Values estimated by a neural network for materials that may not exist (not calculations):

We ran ML-r2SCAN with spin–orbit coupling on Ba4Na3In4CuS12 (Pbcm) and found that its magnitude of the valence-band spin splitting is 0.0 meV. We ran ML-r2SCAN with spin–orbit coupling on Sb2TeMo2O10 (Ima2) and found that its magnitude of the valence-band spin splitting is 4.0 meV. When francium sodium scandium chloride (Fr2NaScCl6) (P2_1/c) is calculated with ML-r2SCAN with spin–orbit coupling, the magnitude of the valence-band spin splitting is 0.0 meV. When potassium beryllium arsenide (KBe4As3) (P4/mmm) is calculated with ML-r2SCAN with spin–orbit coupling, the magnitude of the valence-band spin splitting is 0.0 meV. When silver tungsten oxide (Ag2WO4) (Fddd) is calculated with ML-r2SCAN with spin–orbit coupling, the magnitude of the valence-band spin splitting is 0.0 meV. We ran ML-r2SCAN with spin–orbit coupling on francium rubidium iridium fluoride (Fr2RbIrF6) (Fm-3m) and found that its magnitude of the valence-band spin splitting is 0.0 meV. When TaOIBrCl (C2/m) is calculated with ML-r2SCAN with spin–orbit coupling, the magnitude of the valence-band spin splitting is 0.0 meV. When Rb2K3TlF6 (C2/m) is calculated with ML-r2SCAN with spin–orbit coupling, the magnitude of the valence-band spin splitting is 0.0 meV. When C9H7Se7 (Pc) is calculated with ML-r2SCAN with spin–orbit coupling, the magnitude of the valence-band spin splitting is 7.5 meV. When C12F14CaN2O8 (C2/m) is calculated with ML-r2SCAN with spin–orbit coupling, the magnitude of the valence-band spin splitting is 0.0 meV. We ran ML-r2SCAN with spin–orbit coupling on cesium titanium sulfide (CsTiS3) (P2_1/c) and found that its magnitude of the valence-band spin splitting is 0.0 meV. We ran ML-r2SCAN with spin–orbit coupling on thallium scandium selenide (Tl3ScSe3) (Cm) and found that its magnitude of the valence-band spin splitting is 11.4 meV. When Li2Al2SiAs2O9F4 (P-1) is calculated with ML-r2SCAN with spin–orbit coupling, the magnitude of the valence-band spin splitting is 0.0 meV. We ran ML-r2SCAN with spin–orbit coupling on MgSnTe3O8 (C2/c) and found that its magnitude of the valence-band spin splitting is 0.0 meV. We ran ML-r2SCAN with spin–orbit coupling on barium yttrium fluoride (Ba7YF17) (F-43m) and found that its magnitude of the valence-band spin splitting is 0.3 meV. We ran ML-r2SCAN with spin–orbit coupling on C4H4KN3O5 (P2_1/c) and found that its magnitude of the valence-band spin splitting is 0.0 meV. When Rb6(SeO5)(SeO4) (P4_12_12) is calculated with ML-r2SCAN with spin–orbit coupling, the magnitude of the valence-band spin splitting is 0.0 meV. When ordered MgSe0.5S0.5 (Pnma) is calculated with ML-r2SCAN with spin–orbit coupling, the magnitude of the valence-band spin splitting is 0.0 meV. When C5H5NO3SGa (P2_1/c) is calculated with ML-r2SCAN with spin–orbit coupling, the magnitude of the valence-band spin splitting is 0.0 meV. We ran ML-r2SCAN with spin–orbit coupling on beryllium zinc sulfide (Be2ZnS3) (P3m1) and found that its magnitude of the valence-band spin splitting is 0.0 meV. We ran ML-r2SCAN with spin–orbit coupling on thallium chloride (TlCl4) (C2/m) and found that its magnitude of the valence-band spin splitting is 0.0 meV. When strontium gallium hydride (SrGa2H8) (C2/m) is calculated with ML-r2SCAN with spin–orbit coupling, the magnitude of the valence-band spin splitting is 0.0 meV. We ran ML-r2SCAN with spin–orbit coupling on actinium indium molybdenum oxide (AcInMoO6) (Pc) and found that its magnitude of the valence-band spin splitting is 10.2 meV. When GeAs2O6 (C2/c) is calculated with ML-r2SCAN with spin–orbit coupling, the magnitude of the valence-band spin splitting is 0.0 meV.